Estimated by a model fitted to DFT

compound; theory; ideal work of separation (W_sep) [J/m^2]
TaIr3(111) on top of TiSi2(001) (Fddd); ML-estimated r2SCAN+rVV10; 5.13